Machine-learning estimates (not calculations)

K3Li2UBr9 (P-3m1) by ML-r²SCAN+U -> effective mass of a hole (m*$_h$) 7.3 m_0
(100)-oriented NaLaSe$_2$ surface (I4$_1$/amd) by ML-r²SCAN -> specific surface energy 0.40 J/m^2
InMoMn$_2$ (Fm$\bar{3}$m) by ML-r²SCAN -> shear modulus 44.6 GPa
Ag₂CdGeOSe₃ (Cm), O vacancy, at the chemical potential limit most favorable to the defect by ML-r²SCAN+rVV10 with HSE06 band edges (remark: further charges may be stable) -> formation energy for E$_F$ in the middle of the band gap 0.91 eV
(103)-oriented Ba$_2$Au$_3$ surface (Immm) by ML-r²SCAN -> vacuum work function 2.51 eV
V3Pd on InGaAs2(110) by ML-r²SCAN -> interfacial energy 0.63 J/m^2
Hf$_4$AuBiC$_2$ (P$\bar{6}$m2) by ML-r²SCAN -> plasma frequency ω$_p$ 4.07 eV
BaSr$_5$Be$_4$Po$_2$Te$_8$ (P$\bar{4}$m2) by ML-HSE -> predicted band gap 1.29 eV
Rh$_3$Al (Pm$\bar{3}$n), paired Al-on-Rh and Rh-on-Al antisites, charge: 0 by ML-r²SCAN -> formation energy of a pair of neighbouring anti-site defects 0.91 eV
Ta$_3$Si$_{12}$Ni$_{31}$Ir$_{24}$ (Imm2) by ML-r²SCAN -> electrical resistivity at 300 K 66 μΩ cm
amorphous Si$_{0.65}$La$_{0.23}$Ti$_{0.12}$O$_x$N$_y$ (N/(N+O) = 0.48) by ML-r²SCAN+rVV10 (remark: a learned potential made the glass) -> formation energy per atom -2.28 eV/atom
HfSnTe₄ bilayer by ML-r²SCAN+rVV10 (remark: this method failed a lab check) -> reversible work of separation per unit interface area 0.328 J/m^2